These calculated values have been blurred a little, so none is exact

Within approximate HSE06, Ga replacing an Al atom paired with a V_Al vacancy in α-Al2O3 in R-3c (remark: Ga_Al–v_Al can rearrange into a lower defect) is found to have a -1/-2 transition level relative to the CBM (downward) of 6.47 eV.